Estimated by a model fitted to DFT

Crystal & Method & Remark & Result \\
\hline
monoclinic Ba$_{2}$ZnO$_{3}$(001) deposited on cubic CuCl(110) & ML-r²SCAN+rVV10 & - & ideal work of separation (W$_{sep}$) 1.03 J m-2 \\
hexagonal Hf(0001) deposited on L12 VIr$_{3}$(110) & ML-r²SCAN+rVV10 & - & ideal work of separation (W$_{sep}$) 5.8 J m-2 \\
Im-3m Nb(110) on Fm-3m ThP(100) & ML-r²SCAN+rVV10 & - & ideal work of separation (W$_{sep}$) 2.63 J m-2 \\
bcc Nb(100) deposited on monoclinic BiO$_{2}$(11$\bar{1}$) & ML-r²SCAN+rVV10 & this method failed a lab check: work of separation & ideal work of separation (W$_{sep}$) 5.33 J m-2 \\
β-Mo$_{2}$N(001) deposited on rhombohedral Ca$_{2}$AsI(10$\bar{1}$4) & ML-r²SCAN+rVV10 & this method failed a lab check: work of separation & ideal work of separation (W$_{sep}$) 1 J m-2 \\
CsCl-type TlCl(110) deposited on α-Cr$_{2}$O$_{3}$(01$\bar{1}$2) & ML-r²SCAN+rVV10 & - & ideal work of separation (W$_{sep}$) 0.58 J m-2 \\
orthorhombic BaCO$_{3}$(100) deposited on rhombohedral InF$_{3}$(0001) & ML-r²SCAN+rVV10 & - & ideal work of separation (W$_{sep}$) 0.7 J m-2 \\
monoclinic MoO$_{2}$(10$\bar{1}$) deposited on cubic FeNi$_{3}$(111) & ML-r²SCAN+rVV10 & - & ideal work of separation (W$_{sep}$) 2.04 J m-2 \\
Fm-3m LiBr(100) on I41/amd NbBO4(110) & ML-r²SCAN+rVV10 & - & ideal work of separation (W$_{sep}$) 0.45 J m-2 \\
Fd-3m LaRu2(111) on R-3m Y2C(0001) & ML-r²SCAN+rVV10 & - & ideal work of separation (W$_{sep}$) 1.69 J m-2 \\
orthorhombic TiSi(110) deposited on rhombohedral LaSb$_{5}$O$_{12}$(10$\bar{1}$4) & ML-r²SCAN+rVV10 & this method failed a lab check: work of separation & ideal work of separation (W$_{sep}$) 2.44 J m-2 \\
rhombohedral Ni$_{3}$S$_{2}$(10$\bar{1}$1) deposited on ilmenite-type CaSnO$_{3}$(01$\bar{1}$2) & ML-r²SCAN+rVV10 & this method failed a lab check: work of separation & ideal work of separation (W$_{sep}$) 1.13 J m-2 \\
monoclinic Pt$_{5}$Se$_{4}$(001) deposited on tetragonal YSi$_{2}$(001) & ML-r²SCAN+rVV10 & - & ideal work of separation (W$_{sep}$) 1.54 J m-2 \\
orthorhombic PtGe$_{2}$(101) deposited on bcc Li(100) & ML-r²SCAN+rVV10 & - & ideal work of separation (W$_{sep}$) 2.18 J m-2 \\
P42/mnm V8N(110) on P-6m2 TaN(10-10) & ML-r²SCAN+rVV10 & - & ideal work of separation (W$_{sep}$) 4.07 J m-2 \\
cubic HoTl(110) deposited on cubic LaMg$_{2}$(110) & ML-r²SCAN+rVV10 & - & ideal work of separation (W$_{sep}$) 1.97 J m-2 \\
Pm-3n Mo3Ge(100) on Pm-3m Ni3Ge(100) & ML-r²SCAN+rVV10 & - & ideal work of separation (W$_{sep}$) 5.23 J m-2 \\
orthorhombic PtSi(011) deposited on tetragonal FePt(100) & ML-r²SCAN+rVV10 & - & ideal work of separation (W$_{sep}$) 3.44 J m-2 \\
Cu3Au(111) on B-ended Mo2B(001) (CuAl2 structure) & ML-r²SCAN+rVV10 & this method has passed no lab check, and failed one on pairs that react & separation work 3.23 J m-2 \\
tetragonal Y$_{2}$BiO$_{2}$(101) deposited on monoclinic NbTe$_{2}$(10$\bar{1}$) & ML-r²SCAN+rVV10 & - & ideal work of separation (W$_{sep}$) 1 J m-2 \\
tetragonal TiGa$_{3}$(001) deposited on cubic LaNi$_{2}$(111) & ML-r²SCAN+rVV10 & - & ideal work of separation (W$_{sep}$) 2.34 J m-2 \\
Fm-3m Ir(111) on Fm-3m ScS(100) & ML-r²SCAN+rVV10 & - & ideal work of separation (W$_{sep}$) 2.94 J m-2 \\
cubic AcH$_{2}$(111) deposited on monoclinic TaTe$_{2}$(20$\bar{1}$) & ML-r²SCAN+rVV10 & - & ideal work of separation (W$_{sep}$) 1.14 J m-2 \\
fcc Ag(111) deposited on tetragonal MnIr(101) & ML-r²SCAN+rVV10 & - & ideal work of separation (W$_{sep}$) 2.71 J m-2 \\